Surrogate-model predictions

crystal & space group & case & method & remark & result \\
\hline
wurtzite AlN & - & S at a N site paired with a Mn_i interstitial & ML-predicted HSE06 & - & binding energy (positive if they attract) (S_N(+1) + Mn_i(+1) → S_N–Mn_i(+2)) -0.58 eV \\
β-Ga2O3 & - & 1NN complex of a single Ga vacancy with Re at a site normally held by Ga & ML-HSE06 & shallow levels aren't counted & E_C − ε(0/-1) 1.75 eV \\
CuAu-I ordered InGaAs2 & P-4m2 & Ga vacancy beside La replacing an In atom, an ordered alloy & ML-predicted HSE06 & - & neutral-state association energy 0.37 eV \\
SrTiO3 & I4/mcm & As(i) in charge state +5, tetragonal & ML-predicted r2SCAN & - & hopping barrier for long-range diffusion 1.84 eV \\
sphalerite ZnTe & - & F on the Te sublattice adjacent to the V_Zn defect & ML-estimated HSE06 & - & neutral binding energy 2.53 eV \\
HfZrO4 & Pc & Ge on Zr's site next to Zn on Zr's site, an ordered alloy & estimated HSE06 & - & binding energy (positive if they attract) (Fermi level at mid-gap) 0.35 eV \\
sphalerite-type CdTe & - & gallium on the cadmium site paired with a lithium atom at an interstitial site & surrogate HSE06 & - & neutral-state association energy -0.32 eV \\
α-Al2O3 & - & As_O-Si_Al pair & ML-predicted HSE06 & - & binding energy (positive if they attract) (As_O(+2) + Si_Al(+1) → As_O–Si_Al(+3)) -0.26 eV \\
SnO2 & P42/mnm & Si_int with charge 0, rutile & ML-r2SCAN & - & migration enthalpy 0.8 eV \\
fcc Ni & - & B_Ni–V_Ni pair & ML-r2SCAN & - & kinetic barrier to long-range diffusion 1.16 eV \\
rhombohedral LaAlO3 & - & Sc on Al's site next to Sn on La's site & estimated HSE06 & shallow levels aren't counted & location of ε(+1/-1) above the valence band edge 3.86 eV \\
bixbyite In2O3 & Ia-3 & interstitial F beside Lu at an In site & ML-predicted HSE06 & - & energy gain upon Lu_In(0) + F_i(-1) → Lu_In–F_i(-1) 0.43 eV \\